Learned estimates of DFT results for real and hypothetical materials (not calculations)

ML-r2SCAN+rVV10 shifted to the HSE06 gap gives MgGeSe₃ (space group P2₁/c) a η_max of an ideal 0.5 μm thick solar cell (direct transitions only) of 12.3 %.

ML-r2SCAN predicts that the radium silver gallium fluoride RaAgGaF₆ (space group P312) has a cell volume per atom of 17.5 Å3/atom.